tetragonal SnO2 (100) on tetragonal Pb2ZrTiO6 (110) [perovskite (100)] by ML-r2SCAN+rVV10 → interface dipole Δ 1.62 eV
tetragonal AgGaSe2 (110) on trigonal B2O3 (01-11) by ML-r2SCAN+rVV10 → interface dipole Δ 0.08 eV
hexagonal K3As (10-10) on hexagonal InGaO3 (0001) by ML-r2SCAN+rVV10 → interface dipole Δ -2.25 eV
trigonal SiTe2 (0001) on trigonal Ag2BaS2 (0001) by ML-r2SCAN+rVV10 → interface dipole Δ -0.16 eV
Fd-3m LuRh2(100) on Fddd InOF(011) by ML-r2SCAN+rVV10 → interface dipole Δ -1.08 eV
trigonal Ti2O (0001) on cubic RbCl (100) by ML-r2SCAN+rVV10 → interface dipole Δ 3.44 eV
tetragonal ZnIn2Se4 (100) on trigonal BaSb2O6 (10-11), fit 2 by ML-r2SCAN+rVV10 → interface dipole Δ 0.55 eV
cubic RbF (100) on cubic ZnGa2O4 (100) by ML-r2SCAN+rVV10 → interface dipole Δ -2.79 eV
6H SiC (10-10) on cubic Cu3TaSe4 (100) by ML-r2SCAN+rVV10 → interface dipole Δ 0.93 eV
Fd-3m Ge(100) on F-43m TiPtSn(110) by ML-r2SCAN+rVV10 → interface dipole Δ 0.23 eV
tetragonal TaO2 (100) on cubic Xe (100), fit 2 by ML-r2SCAN+rVV10 → interface dipole Δ 0.30 eV
R-3m CaGa2As2(11-20) on I-42d CdGeAs2(101), fit 2 by ML-r2SCAN+rVV10 → interface dipole Δ -0.63 eV
monoclinic NdSe2 (100) on tetragonal SnO2 (110) by ML-r2SCAN+rVV10 → interface dipole Δ -0.77 eV
Im-3m Cs(100) on R3m BaTiO3(11-20), fit 2 by ML-r2SCAN+rVV10 → interface dipole Δ -1.67 eV
monoclinic HfSe3 (001) on orthorhombic GeAsSe (001) by ML-r2SCAN+rVV10 → interface dipole Δ -0.05 eV
cubic ThN (100) on orthorhombic Cu2MgSiS4 (110) by ML-r2SCAN+rVV10 → interface dipole Δ -0.96 eV
cubic KBr (110) on tetragonal Cu2WS4 (001) by ML-r2SCAN+rVV10 → interface dipole Δ -0.02 eV
cubic Y2Ti2O7 (110) on orthorhombic ScAlO3 (100) by ML-r2SCAN+rVV10 → interface dipole Δ -0.63 eV
tetragonal SnO2 (110) on tetragonal CuGaS2 (110) by ML-r2SCAN+rVV10 → interface dipole Δ 0.50 eV
hexagonal Mg (10-10) on orthorhombic Cd2GeAs4 (100) by ML-r2SCAN+rVV10 → interface dipole Δ -0.98 eV
InSe (0001) (P-6m2) on tetragonal SrMoO4 (001) by ML-r2SCAN+rVV10 → interface dipole Δ -0.03 eV
hexagonal NdGa2 (10-12) on monoclinic CuNbO3 (110) by ML-r2SCAN+rVV10 → interface dipole Δ -1.53 eV
hexagonal Re (0001) on cubic RuSi (100) by ML-r2SCAN+rVV10 → interface dipole Δ 0.39 eV
tetragonal Cu2ZnSiTe4 (001) on hexagonal SrIn2P2 (0001) by ML-r2SCAN+rVV10 → interface dipole Δ -0.10 eV